Properties predicted by machine learning for possibly hypothetical materials (not first-principles results).

According to ML-DD-RSH-CAM, antisite arsenic on the fluorine sublattice (As_{F}) in Ca₃AsF₃ (Pm3̄m, No. 221) (remark: further charges may be stable) has a transition level ε(0/−) measured from the VBM of 1.66 eV.
At the ML-r²SCAN level, a-Si₂₆.₇Ba₅.₉Zn₄O₆₃.₄ (remark: a learned potential made the glass) shows a static dielectric constant of 6.52.